Machine-learning estimates for materials that may not exist (not first-principles results)

When the (100) surface of Mg3VTe4 (P-43m) is calculated with ML-r2SCAN, the ionisation energy is 5.1 eV.